Estimated by a model fitted to DFT

formula  system  functional  remark  energy of the +2/+1 transition above the valence band top [eV]
hexagonal GaN  Mg_Ga substitution next to substitutional W on the Ga sublattice  ML-estimated HSE06  shallow levels aren't counted  1.64